ML-r2SCAN and r2SCAN+rVV10 gives HgIn₂S₄ (space group I4̄) a static dielectric constant of 12.